Machine-learning estimates, not calculations

thorium mononitride (100) deposited on barium hydride iodide (001) by estimated r2SCAN+rVV10 (remark: this method failed a lab check: work of separation) → work of separation per unit area 0.4 J m-2
Sr2ZnN2(001) deposited on potassium fluoride (100) by estimated r2SCAN+rVV10 → work of separation per unit area 0.9 J m-2
scandium monotelluride (10-11) deposited on sodium(110) by estimated r2SCAN+rVV10 → work of separation per unit area 0.7 J m-2
Pmc21 ScAlN2(010) [wurtzite (10-10)] on R-3m CuAlO2(11-20) by estimated r2SCAN+rVV10 → work of separation per unit area 1.8 J m-2
MgAg(111) deposited on iron(110) by estimated r2SCAN+rVV10 → work of separation per unit area 2.6 J m-2
niobium phosphide (001) deposited on CaAg(001) by estimated r2SCAN+rVV10 → work of separation per unit area 2.3 J m-2
Pnma Ru2Si(010) on Cmcm HfSi2(010) by estimated r2SCAN+rVV10 → work of separation per unit area 4.4 J m-2
scandium diboride (10-11) deposited on KErTe2(10-14) by estimated r2SCAN+rVV10 (remark: this method failed a lab check: work of separation) → work of separation per unit area 1.1 J m-2
arsenic pentoxide (100) deposited on Cu2ZnSiTe4(001) by estimated r2SCAN+rVV10 → work of separation per unit area 1.4 J m-2
P-6m2 WC(10-10) on I4/mcm Ta2B(001) by estimated r2SCAN+rVV10 → work of separation per unit area 6.2 J m-2
P4/mmm NbIr(100) on I4/mcm SrS2(112) by estimated r2SCAN+rVV10 (remark: this method failed a lab check: work of separation) → work of separation per unit area 3.1 J m-2
tantalum pentoxide (100) deposited on tungsten diselenide (0001) by estimated r2SCAN+rVV10 → work of separation per unit area 0.4 J m-2